These calculated values have been blurred a little, so none is exact.

The impurity segregation energy (interface minus bulk In0.25Ga0.75N) that approximate HSE06 hybrid DFT assigns to a substitutional Al impurity (Ga or In site) at the In0.25Ga0.75N/GaN(0001) interface (sheet concentration of 2.85×10¹⁴ atoms/cm²) is 0.0 eV.
Within the approximate HSE06 hybrid DFT approximation, the impurity segregation energy (interface minus bulk GaSb) for interstitial Cu at the InAs/GaSb(001) interface (sheet concentration of 1.33×10¹⁴ atoms/cm²) takes the value -0.1 eV.
The approximate HSE06 hybrid DFT functional places the Eb (neutral pair from neutral constituents, positive means attraction) for Mg replacing B next to Si replacing B in hexagonal BN at about 3.2 eV.
The predicted conduction band offset of CdSe with respect to CdS0.5625Te0.4375 for CdS0.5625Te0.4375/CdSe, coherently strained to (001)-oriented GaSb, using approximate HSE06+SOC, is -0.28 eV.
The Em along [0 1 0] obtained with approximate r2SCAN meta-GGA for the Mo–vacancy pair moving on the Ni sublattice in NiSi (Pnma, orthorhombic, orthorhombic) is about 2.39 eV.
When the Se-doped a-Ti0.50Si0.50/Si contact (wide sample 4, dopant on Si site 5 in the film, next to 6 Ti + 2 Si) is treated with approximate HSE06+SOC, the energy of segregation from the bulk is about -2.14 eV.
The approximate LDA (VASP, on a learned potential's structure) result for the mean segregation energy ΔE_seg per point defect of a 2-fold supercell of the Σ5(210) GB in Cu containing O at interstitial position 1 is -2.1 eV.
For the Eb (Nb_Zr^{•} + F_i^{•} -> (Nb_Zr–F_i)^{••}, positive means attraction) for Nb replacing Zr next to the F interstitial in monoclinic ZrO2 (remark: Nb_Zr–F_i(+2) can rearrange into a lower defect; Nb_Zr–F_i(+2) is lower with its parts further apart; Nb_Zr–F_i can rearrange into a lower defect; the host may rearrange around Nb_Zr–F_i(+2); F_i(+1) can rearrange into a lower defect; F_i can rearrange into a lower defect), the approximate PBE0 value is about 0.00 eV.
Our approximate HSE06 hybrid DFT estimate of the migration energy for two-dimensional diffusion in the (0 0 1) plane for Al diffusing interstitially in WSe2 (P6_3/mmc, hexagonal, bulk 2H, q = +1) is 1.6 eV.
Approximate r2SCAN meta-GGA puts the monovacancy formation energy for Zn migration by the vacancy mechanism in Au (Fm-3m, fcc, on Au's site, paired with a vacancy of Au) at 0.19 eV.
With approximate HSE06 hybrid DFT, the (2-/0) CTL above the VBM for F replacing O next to Ga replacing Hf in HfZrO4 (Pc, monoclinic, chemically ordered alloy) (remark: the host may rearrange around F_O–Ga_Hf(-2)) is 5.21 eV.
At the approximate r2SCAN meta-GGA level, the monovacancy formation energy for the Ag–vacancy pair moving on the Cu sublattice in Cu (Fm-3m, cubic, fcc) is about 0.91 eV.
With the approximate r²SCAN+rVV10 with HSE06 band edges functional, the Schottky barrier height for holes for P4_12_12 TeO2(100) covered by P6_3/mmc Ti2GaC(0001) (remark: this method failed a lab check: a barrier's change between two metals on one substrate) works out to 1.8 eV.
The approximate r²SCAN (VASP, relaxed, k points: 6) data give the shift in the Schottky barrier for electrons for silicon contacted by amorphous Zr0.50Si0.50 (sample 1) with Ga in place of Si at site 1 of plane 4 (4 neighboring Si atoms) as about 0.64 eV.
